Mg0.97Mn0.03O2H2 (ML-estimated elastic stiffness constant C13: 5.8 GPa)